Estimates from a network trained on simulations for real and hypothetical materials (not simulated directly)

Calculations on the 1L-GaSe/PtTe interface with ML-r²SCAN+rVV10 with HSE06 band edges (remark: this method failed a lab check) yield a barrier height ΦBn of 1.36 eV. With ML-r²SCAN+rVV10 with HSE06 band edges, we obtain for a vacancy on the yttrium sublattice (V_{Y}) in yttrium aluminum telluride (YAlTe₃) in Pnma (optimal growth conditions for forming the defect) (remark: further charges may be stable) a formation energy with the Fermi level at midgap of 1.34 eV. With ML-DFT-r2SCAN, we obtain for tantalum niobium vanadium antimonide (Ta₆Nb₉V₁₅Sb₁₀) in R32 a Drude plasma frequency of 1.74 eV. With ML-r²SCAN+rVV10, we obtain for the Pd (111)/rutile-structured GeO₂ (100) interface (remark: this method failed a lab check) a work of interfacial separation per unit area of 0.70 J m-2. With ML-DFT-r2SCAN, we obtain for La₂MnAl₃ intermetallic in R3̄m a heat of formation of -0.43 eV/atom. Calculations on Ba₇Ta₇FeCo₇O₃₆ in C2/c with ML-r²SCAN+U yield a mh* of 13.6 m_0. Calculations on Ga₀.₅In₀.₅Sb/Al₀.₅₆₂₅In₀.₄₃₇₅As, (001) orientation, at the in-plane lattice constant of GaSb with ML-HSE06 + SOC (remark: this method failed a lab check) yield an Ec(In₀.₄₃₇₅Al₀.₅₆₂₅As) - Ec(In₀.₅Ga₀.₅Sb) of -0.13 eV. Calculations on Na₂TbMoO₄(VO₄) in R3 with ML-DFT-r2SCAN yield a mh* of 10.0 m_0. With ML-r²SCAN+rVV10, we obtain for a Nb₃Pt (100)/Ca₃BiN (100) junction (remark: this method failed a lab check) an interface separation energy of 2.37 J m-2. With ML-HSE06 + SOC, we obtain for Ga₀.₅Al₀.₅As/Ga₀.₆₈₇₅Al₀.₃₁₂₅As, (001) orientation, at the in-plane lattice constant of GaAs (remark: this method failed a lab check) an Ev(Al₀.₅Ga₀.₅As) - Ev(Al₀.₃₁₂₅Ga₀.₆₈₇₅As) of -0.11 eV. Calculations on potassium bismuth oxide (K₄Bi₂O₅) in Pnna with ML-DFT-r2SCAN yield an average lattice thermal conductivity κL at room temperature without isotope scattering (Boltzmann transport equation, r2SCAN) of 1.04 W m-1 K-1. With ML-r²SCAN with HSE06 band edges, we obtain for the interface between ZrCu₅ and ZnTe (110) (remark: this method failed a lab check) a barrier height ΦBn of 0.95 eV. With an ML model of a dielectric-dependent hybrid + SOC, we obtain for KTaO₃/PbZrO₃, (001) orientation, at the in-plane lattice constant of CaHfO₃ (remark: this method failed a lab check) an Ec(PbZrO₃) - Ec(KTaO₃) of 0.43 eV. With ML-DFT-r2SCAN, we obtain for a-HfO₂ covered by W₃Ir, with 7 O/nm² at the interface (remark: a learned potential made the glass; this method failed a lab check) an EWF of 4.70 eV. Calculations on SrHfO₃/YLu₀.₇₅Ga₀.₂₅O₃, (001) orientation, at the in-plane lattice constant of LaScO₃ with an ML model of a dielectric-dependent hybrid + SOC (remark: this method failed a lab check) yield an Ec(YGa₀.₂₅Lu₀.₇₅O₃) - Ec(SrHfO₃) of 0.36 eV. Calculations on V₂TcAsAu₁₀ in P3m1 with ML-DFT-r2SCAN (remark: without LO-TO splitting) yield a top zone-centre optical mode of 232 cm-1. Calculations on amorphous La60Ca40 oxynitride with 12% N with ML-r²SCAN with HSE06's shift (remark: a learned potential made the glass; this method failed a lab check) yield an estimated Tauc-plot optical bandgap of 3.10 eV. With ML-DFT-r2SCAN, we obtain for Pd alloyed with Hf (T = 850 K) a free energy of grain boundary segregation of 0.01 eV. Calculations on Fr₃Cs₆Ce₄Tl₃Pb₂Se₁₈ in P1̄ with ML-r²SCAN+rVV10 yield an electron effective mass of 31 m_0. With ML-DFT-r2SCAN, we obtain for Al at infinite dilution in gallium in Fm3̄m a solution enthalpy referenced to the pure solute element of 0.20 eV. With ML-DFT-r2SCAN, we obtain for Pt5Ga3 on 3C-SiC(110) an interfacial energy of 1.05 J m-2. With ML-DFT-r2SCAN, we obtain for the interface between TaPt₃ and ZnSe (001) an interfacial energy of 1.43 J m-2. Calculations on Al₀.₉₃₇₅Ga₀.₀₆₂₅P/Zn₀.₇₅Hg₀.₂₅S, (001) orientation, at the in-plane lattice constant of In₀.₀₆₂₅Al₀.₉₃₇₅P with ML-HSE06 + SOC (remark: this method failed a lab check) yield an Ec(Hg₀.₂₅Zn₀.₇₅S) - Ec(Ga₀.₀₆₂₅Al₀.₉₃₇₅P) of -0.21 eV. Calculations on a-ZrO₂ covered by ZrY with ML-DFT-r2SCAN (remark: a learned potential made the glass; this method failed a lab check) yield an EWF of 3.60 eV.